A fitted model's guesses (not calculations):

- rhombohedral Sn8MgSr3(10-10) slab (space group No. 155): ML-DFT-r2SCAN surface formation energy 0.47 J m-2
- Pd (001) bonded to matlockite-type BiOCl (001): ML-r2SCAN+rVV10 with HSE06 band edges Ec − EF at the interface 0.13 eV
- tetragonal Sn2AgGa2Na9O10 (space group No. 132): ML-DFT-r2SCAN modulus of rigidity (G) 30.5 GPa
- Ta solute in Ti at 800 K: ML-DFT-r2SCAN free energy of grain boundary segregation -0.21 eV
- trigonal Pt2Os(11-21) slab (space group No. 164): ML-DFT-r2SCAN workfunction 5.54 eV
- interface between YB2 and BP (001): ML-DFT-r2SCAN interface energy per unit area 1.24 J m-2
- orthorhombic SbFeO4(100) slab (space group No. 52), from the bulk band edges: ML-DFT-HSE06 ionization potential 8.83 eV
- Mg2Au5Ga (space group Pbam): ML-DFT-r2SCAN αV/3 at 300 K 19.2 ppm/°C